## AcSnPuO6 (P312)
ML-r2SCAN shifted to the HSE06 gap results
refractive index at 589 nm: 2.05

## GeP2O6F2 (P-3, No. 147)
ML-r2SCAN+rVV10 shifted to the HSE06 gap results
refractive index at 589 nm: 1.58